Estimated by a model fitted to DFT

film of I4/mmm Y2BiO2(101) on Pnma PtGe(011) by ML-estimated r2SCAN+rVV10 -> ideal work of separation 1.3 J m-2
film of Fm-3m Rh(110) on Cmce Ga(111) by ML-estimated r2SCAN+rVV10 -> ideal work of separation 4.48 J m-2
film of P4/mmm FeNi(001) on R-3 CaMgC2O6(10-14) by ML-estimated r2SCAN+rVV10 (remark: this method failed a lab check: work of separation) -> ideal work of separation 0.7 J m-2
film of Sr(111) on HfC(001) by ML-estimated r2SCAN+rVV10 (remark: this method has passed no lab check, and failed one on pairs that react) -> ideal work of separation 1.33 J m-2